Learned estimates of DFT results for real and hypothetical materials (not first-principles results).

| compound | method | remark | ideal work of separation (W_sep) [J m⁻²] |
|---|---|---|---|
| film of tetragonal lanthanum oxychloride (001) on orthorhombic V2B3(111) | ML-r2SCAN+rVV10 | this method failed a lab check | 0.57 |
| film of face-centered cubic platinum(100) on rhombohedral arsenic(0001) | ML-r2SCAN+rVV10 | this method failed a lab check | 2.55 |
| film of hexagonal magnesium diboride (10-11) on cubic indium arsenide (110) | ML-r2SCAN+rVV10 | this method failed a lab check | 1.25 |
| film of hexagonal cadmium sulfide (10-10) on fcc copper(100) | ML-r2SCAN+rVV10 | this method failed a lab check | 1.44 |
| film of marcasite-type nickel diantimonide (010) on face-centered cubic thorium(100) | ML-r2SCAN+rVV10 | this method failed a lab check | 2.49 |
| Fm-3m Cu(100) on I4/mmm TiAl3(112) | ML-r2SCAN+rVV10 | this method failed a lab check | 3.34 |
| film of rhombohedral Bi4Se3(0001) on hexagonal hafnium diboride (10-11) | ML-r2SCAN+rVV10 | this method failed a lab check | 1.19 |
| R-3m GeSb2Te4(0001) on Pmmn Ag3Sn(100), fit 3 | ML-r2SCAN+rVV10 | this method failed a lab check | 0.58 |
| film of hexagonal chromium aluminum carbide (0001) on rhombohedral magnesium titanate (01-12) | ML-r2SCAN+rVV10 | this method failed a lab check | 2.17 |
| film of cubic calcium telluride (100) on hexagonal Sr3GaN3(0001) | ML-r2SCAN+rVV10 | this method failed a lab check | 0.63 |
| film of monoclinic arsenic telluride (001) on tetragonal Ba2ZnN2(110) | ML-r2SCAN+rVV10 | this method failed a lab check | 0.86 |
| film of cubic ErNiSb(110) on bixbyite thulium oxide (110) | ML-r2SCAN+rVV10 | this method failed a lab check | 1.33 |
| film of cubic ceria(111) on cubic zinc telluride (111)B | ML-r2SCAN+rVV10 | this method failed a lab check | 0.69 |
| film of orthorhombic calcium stannate (001) on trigonal MgO2H2(0001) | ML-r2SCAN+rVV10 | this method failed a lab check | 0.54 |
| Fm-3m KCl(100) on Pm-3m CsPbCl3(110) | ML-r2SCAN+rVV10 | this method failed a lab check | 0.25 |
| film of orthorhombic yttrium orthoaluminate (100) on tetragonal Ca4Sb2O(001) | ML-r2SCAN+rVV10 | this method failed a lab check | 0.94 |